Estimated by a model fitted to DFT

With ML-estimated r2SCAN+rVV10, we obtain for Ti$_{5}$Se$_{4}$ (110) with a Cu$_{3}$Sn (021) overlayer a work of separation of 1.14 J/m².
Calculations on TiSi$_{2}$ (001) (Cmcm) with a Co$_{2}$Si (100) overlayer with ML-estimated r2SCAN+rVV10 yield a work of separation of 5.04 J/m².
Calculations on Fm-3m Rb2TeCl6(111) on P-6m2 InSe(0001) with ML-estimated r2SCAN+rVV10 yield a work of separation of 0.21 J/m².
With ML-estimated r2SCAN+rVV10, we obtain for Ti (0001)/V$_{2}$O$_{5}$ (001) (shcherbinaite structure) (remark: this method failed a lab check: a work of adhesion's change between two substrates) a work of separation of 4.78 J/m².
Calculations on Ba$_{2}$HfS$_{4}$ (001) with a Ti (10-10) overlayer with ML-estimated r2SCAN+rVV10 (remark: this method failed a lab check: work of separation) yield a work of separation of 1.55 J/m².
Calculations on Fm-3m Cu(110) on Fm-3m BaO(100) with ML-estimated r2SCAN+rVV10 (remark: this method failed a lab check: work of separation) yield a work of separation of 0.95 J/m².
Calculations on Ce (111)/Sr-terminated SrZrO$_{3}$ (010) (orthorhombic perovskite structure) with ML-estimated r2SCAN+rVV10 (remark: this method failed a lab check: a work of adhesion's change between two substrates) yield a work of separation of 1.34 J/m².
With ML-estimated r2SCAN+rVV10, we obtain for K$_{2}$HgO$_{2}$ (001) with a LaGa$_{2}$ (10-12) overlayer (remark: this method failed a lab check: work of separation) a work of separation of 1.5 J/m².
Calculations on HfTe$_{5}$ (010) with a Fe (111) overlayer with ML-estimated r2SCAN+rVV10 yield a work of separation of 1.38 J/m².
With ML-estimated r2SCAN+rVV10, we obtain for Hf$_{5}$Te$_{4}$ (100) with a LiGa (110) overlayer a work of separation of 0.7 J/m².
Calculations on Zr (0001)/BeAl$_{2}$O$_{4}$ (100) (olivine structure) with ML-estimated r2SCAN+rVV10 (remark: this method failed a lab check: a work of adhesion's change between two substrates) yield a work of separation of 2.29 J/m².
Calculations on Co (0001)/Nb-terminated Nb$_{2}$AlC (0001) (211 MAX structure) with ML-estimated r2SCAN+rVV10 (remark: this method has passed no lab check, and failed one on pairs that react) yield a work of separation of 5.21 J/m².
With ML-estimated r2SCAN+rVV10, we obtain for KTaO$_{3}$ (110) with a SrPd$_{2}$ (100) overlayer (remark: this method failed a lab check: work of separation) a work of separation of 1.26 J/m².
Calculations on Pnma Pd3B(110) on Pnnm OsSb2(101) with ML-estimated r2SCAN+rVV10 (remark: this method failed a lab check: work of separation) yield a work of separation of 2.68 J/m².
With ML-estimated r2SCAN+rVV10, we obtain for VIr$_{3}$ (100) with a LaGa$_{2}$ (10-12) overlayer a work of separation of 3.67 J/m².
With ML-estimated r2SCAN+rVV10, we obtain for InP (100) with a LiTl (111) overlayer (remark: this method failed a lab check: work of separation) a work of separation of 1.46 J/m².
With ML-estimated r2SCAN+rVV10, we obtain for KCl (100) with a NbRuSb (110) overlayer a work of separation of 0.52 J/m².
With ML-estimated r2SCAN+rVV10, we obtain for Nb$_{3}$B$_{2}$ (110) with a Ru (10-10) overlayer a work of separation of 5.72 J/m².
With ML-estimated r2SCAN+rVV10, we obtain for RuAl (110)/YAlO$_{3}$ (010) (orthorhombic perovskite structure) (remark: this method failed a lab check: a work of adhesion's change between two substrates) a work of separation of 2.36 J/m².
With ML-estimated r2SCAN+rVV10, we obtain for Mo$_{2}$N (001) with an Al (100) overlayer a work of separation of 2.84 J/m².
With ML-estimated r2SCAN+rVV10, we obtain for Pt$_{2}$Te$_{3}$ (0001) with a Ti$_{8}$C$_{5}$ (0001) overlayer a work of separation of 2.56 J/m².
Calculations on Pm-3m SrTl(110) on Pm-3m SrMg(111) with ML-estimated r2SCAN+rVV10 yield a work of separation of 1.14 J/m².
Calculations on ZnAl$_{2}$O$_{4}$ (111) with a K$_{3}$As (0001) overlayer with ML-estimated r2SCAN+rVV10 yield a work of separation of 2.23 J/m².
Calculations on Nd$_{2}$O$_{2}$Se (01-11) with an Ir (110) overlayer with ML-estimated r2SCAN+rVV10 (remark: this method failed a lab check: work of separation) yield a work of separation of 2.03 J/m².